Within ML-r²SCAN+rVV10, As1 Sb1 Sr1 (P21/m) is found to have a ħω_p (intraband, unscreened) of 2.41 eV.